Zr3Pd3Ga in Cmcm, no. 63; ML-DFT-r2SCAN; phonon-limited resistivity at 300 K 85 μΩ cm
Y(0001)/single-layer Bi2Te3; ML-r2SCAN+rVV10 with HSE06 band edges (remark: this method failed a lab check); electron barrier -0.68 eV